Values estimated by a neural network for known or invented materials.

When GeS(001)/RuSb$_{2}$(010) is calculated with ML-r²SCAN+rVV10 with HSE06 band edges, the CBO (GeS relative to RuSb$_{2}$) is 1.24 eV. We ran ML-r²SCAN+rVV10 with HSE06 band edges on BaSnO$_{3}$(110)/AgCl(100), coincidence cell 4 and found that its CBO (BaSnO$_{3}$ relative to AgCl) is -0.84 eV. When PbTe(110)/SiS$_{2}$(010) is calculated with ML-r²SCAN+rVV10 with HSE06 band edges, the CBO (PbTe relative to SiS$_{2}$) is -1.25 eV. When LaGaO$_{3}$(100)/orthorhombic perovskite BaTiO$_{3}$(100) is calculated with ML-r²SCAN+rVV10 with HSE06 band edges, the CBO (LaGaO$_{3}$ relative to BaTiO$_{3}$) is 1.67 eV. We ran ML-r²SCAN+rVV10 with HSE06 band edges on Ba$_{3}$MgNb$_{2}$O$_{9}$(11$\bar{2}$0)/La$_{2}$Hf$_{2}$O$_{7}$(110) and found that its CBO (Ba$_{3}$MgNb$_{2}$O$_{9}$ relative to La$_{2}$Hf$_{2}$O$_{7}$) is -1.82 eV. When Ge(110)/Lu$_{2}$O$_{3}$(110) is calculated with ML-r²SCAN+rVV10 with HSE06 band edges, the CBO (Ge relative to Lu$_{2}$O$_{3}$) is -1.57 eV. When MgO(100)/ZrSiO$_{4}$(100) is calculated with ML-r²SCAN+rVV10 with HSE06 band edges, the CBO (MgO relative to ZrSiO$_{4}$) is 1.54 eV. We ran ML-r²SCAN+rVV10 with HSE06 band edges on Bi$_{2}$Se$_{3}$(0001)/ZrS$_{2}$(0001) and found that its CBO (Bi$_{2}$Se$_{3}$ relative to ZrS$_{2}$) is -0.55 eV.